MoP (0001)/Bi₂Te₂Se (0001) Schottky contact | ML-r2SCAN+rVV10 with HSE06 band edges (remark: this method failed a lab check) | electron barrier -0.71 eV
WTe₂ (001)/ZrSe₂ (0001) Schottky contact | ML-r2SCAN+rVV10 with HSE06 band edges (remark: this method failed a lab check) | electron barrier 0.17 eV
Pbcn Mo2C(010) on Pca21 ZrO2(110) | ML-r2SCAN+rVV10 with HSE06 band edges (remark: this method failed a lab check) | electron barrier 1.47 eV
P-3m1 HfTe2(0001) on P213 RuSi(100) | ML-r2SCAN+rVV10 with HSE06 band edges (remark: this method failed a lab check) | electron barrier 0.49 eV
Nb₃Se₄ (101̄0)/KDyS₂ (101̄4) Schottky contact | ML-r2SCAN+rVV10 with HSE06 band edges (remark: this method failed a lab check; 4f levels left out) | electron barrier 0.74 eV
β-Co (110)/cubic CdS (100) Schottky contact | ML-r2SCAN+rVV10 with HSE06 band edges (remark: this method failed a lab check) | electron barrier 0.68 eV
CuTe (001)/BaMg₂P₂ (101̄1) Schottky contact | ML-r2SCAN+rVV10 with HSE06 band edges (remark: this method failed a lab check) | electron barrier 1.56 eV
HfSi₂ (010)/BiTaO₄ (010) Schottky contact | ML-r2SCAN+rVV10 with HSE06 band edges (remark: this method failed a lab check) | electron barrier 1.09 eV
ZrRu (110)/Bi₂O₂Se (101) Schottky contact, coincidence cell 2 | ML-r2SCAN+rVV10 with HSE06 band edges (remark: this method failed a lab check) | electron barrier -0.71 eV
P6/mmm ScB2(11-20) on R3m InSe(0001) | ML-r2SCAN+rVV10 with HSE06 band edges (remark: this method failed a lab check) | electron barrier 0.30 eV
PtSn (101̄0)/NaLuS₂ (0001) Schottky contact | ML-r2SCAN+rVV10 with HSE06 band edges (remark: this method failed a lab check) | electron barrier 2.16 eV
Ta₂B (001)/Ag₂GeS₃ (110) Schottky contact | ML-r2SCAN+rVV10 with HSE06 band edges (remark: this method failed a lab check) | electron barrier 0.29 eV